Surrogate-model predictions

According to estimated HSE06, gallium incorporated on the aluminum sublattice next to tantalum incorporated on the aluminum sublattice in Al1 N1 has a complex binding energy ((Ga(Al)-Ta(Al))[+2] formed from Ga(Al)[0] + Ta(Al)[+2], > 0 is attractive) of -0.01 eV.
According to ML-predicted HSE06, gallium incorporated on the silicon sublattice next to a nickel interstitial defect in 3C-SiC in #216 (remark: shallow levels aren't counted) has a (0/-1) thermodynamic transition level above the valence band edge of 1.58 eV.